Surrogate-model predictions

ML-estimated r²SCAN+rVV10 run on AgMg (110)/yttrium disilicate (110) interface (remark: this method failed a lab check: a work of adhesion's change between two substrates) finished: work of separation W_sep = 1.05 J m-2